Surrogate-model predictions

ML-predicted r2SCAN+rVV10 predicts that a hexagonal AlB2(0001)/trigonal MgO2H2(0001) stack (remark: this method failed a lab check: work of separation) has a work of separation of 0.5 J m-2. ML-predicted r2SCAN+rVV10 gives an Ag(001)/S-terminated Ti2SC(0001) (211 MAX type) stack (remark: this method has passed no lab check, and failed one on pairs that react) a work of separation of 1.6 J m-2. ML-predicted r2SCAN+rVV10 gives a rhombohedral RbDyO2(10-14)/tetragonal AgTcO4(001) stack a work of separation of 0.8 J m-2. ML-predicted r2SCAN+rVV10 predicts that a rock-salt ErAs(100)/monoclinic Al2O3(100) stack (remark: this method failed a lab check: work of separation) has a work of separation of 0.6 J m-2. ML-predicted r2SCAN+rVV10 gives a fcc Cu(100)/tetragonal Cr5B3(001) stack a work of separation of 4 J m-2. ML-predicted r2SCAN+rVV10 predicts that a Nb(110)/Sr-terminated SrSnO3(010) (orthorhombic perovskite type) stack (remark: this method failed a lab check: a work of adhesion's change between two substrates) has a work of separation of 1.4 J m-2. ML-predicted r2SCAN+rVV10 gives a half-Heusler YPtSb(110)/orthorhombic Sb2Se3(100) stack a work of separation of 0.9 J m-2. ML-predicted r2SCAN+rVV10 gives Ag(111) on AlF3(11−20) (rhombohedral trifluoride structure) (remark: this method failed a lab check: a work of adhesion's change between two substrates) a work of separation of 0.3 J m-2. ML-predicted r2SCAN+rVV10 gives a rhombohedral TlBiTe2(10-14)/SnSe(010) (Cmcm) stack a work of separation of 0.4 J m-2. ML-predicted r2SCAN+rVV10 predicts that a C49 ZrSi2(010)/hexagonal BaAg5(11-21) stack has a work of separation of 2 J m-2. ML-predicted r2SCAN+rVV10 predicts that Pm-3m RuAl(100) on Cmcm TaB(001) has a work of separation of 6.3 J m-2. ML-predicted r2SCAN+rVV10 predicts that a monoclinic As2Te3(100)/β-Ba2TiO4(10-1) stack has a work of separation of 0.4 J m-2. ML-predicted r2SCAN+rVV10 predicts that an α-BiNbO4(010)/palmierite-type Ba3V2O8(0001) stack has a work of separation of 0.8 J m-2. ML-predicted r2SCAN+rVV10 gives Im-3m Mo(111) on I4/mmm Bi2O2Se(103) (remark: this method failed a lab check: work of separation) a work of separation of 2.3 J m-2. ML-predicted r2SCAN+rVV10 predicts that an orthorhombic NiSi(111)/hexagonal Pd2Ge(11-21) stack has a work of separation of 3 J m-2. ML-predicted r2SCAN+rVV10 predicts that a cubic YSe(100)/orthorhombic SrHfO3(010) stack (remark: this method failed a lab check: work of separation) has a work of separation of 1.4 J m-2. ML-predicted r2SCAN+rVV10 predicts that Cu(111) on TiO2(101) (anatase structure) (remark: this method failed a lab check: a work of adhesion's change between two substrates) has a work of separation of 0.7 J m-2. ML-predicted r2SCAN+rVV10 gives a tetragonal Mo2B(101)/tetragonal Mn2Au(110) stack a work of separation of 3.5 J m-2. ML-predicted r2SCAN+rVV10 gives an α-Ti3SiC2(0001)/defect chalcopyrite ZnAl2Se4(100) stack (remark: this method failed a lab check: work of separation) a work of separation of 2.2 J m-2. ML-predicted r2SCAN+rVV10 predicts that a Cu3Au(111)/Zr-terminated SrZrO3(101) (orthorhombic perovskite type) stack (remark: this method failed a lab check: a work of adhesion's change between two substrates) has a work of separation of 1 J m-2. ML-predicted r2SCAN+rVV10 gives a Zn(0001)/HfGeO4(001) (scheelite type) stack (remark: this method failed a lab check: a work of adhesion's change between two substrates) a work of separation of 0.4 J m-2. ML-predicted r2SCAN+rVV10 gives a monoclinic ScNbO4(110)/cubic BaF2(110) stack a work of separation of 0.8 J m-2. ML-predicted r2SCAN+rVV10 gives P212121 BeO2H2(101) on F-43m CdTe(111)B a work of separation of 0.4 J m-2. ML-predicted r2SCAN+rVV10 predicts that a hexagonal Y5Ge3(10-10)/cubic SrMg(100) stack has a work of separation of 1.8 J m-2.